W in Im-3m, dilute Sn solute
functional: ML-r2SCAN
solution energy relative to the elemental solute: 1.8 eV

Re in #229, dilute limit of Zr doping
functional: ML-r2SCAN
solution energy relative to the elemental solute: -0.3 eV

fcc Ta, dilute limit of Ge doping
functional: ML-r2SCAN
solution energy relative to the elemental solute: -0.5 eV

Co in #217, dilute limit of Sb doping
functional: ML-r2SCAN
solution energy relative to the elemental solute: 0.5 eV

As in #166, dilute limit of Ga doping
functional: ML-r2SCAN+rVV10
solution energy relative to the elemental solute: 0.1 eV

bcc Sb, dilute limit of Sc doping
functional: ML-r2SCAN
solution energy relative to the elemental solute: -1.5 eV

Ti in #194, dilute limit of W doping
functional: ML-r2SCAN
solution energy relative to the elemental solute: 0.8 eV

Ag in #194, dilute limit of Si doping
functional: ML-r2SCAN
solution energy relative to the elemental solute: 0.8 eV

Hf in #194, dilute limit of Ta doping
functional: ML-r2SCAN
solution energy relative to the elemental solute: 0.7 eV

bcc Ca, dilute limit of Al doping
functional: ML-r2SCAN
solution energy relative to the elemental solute: 0.0 eV

Bi in #166, dilute limit of Ga doping
functional: ML-r2SCAN+rVV10
solution energy relative to the elemental solute: 0.6 eV

fcc Pt, dilute limit of Ti doping
functional: ML-r2SCAN
solution energy relative to the elemental solute: -4.1 eV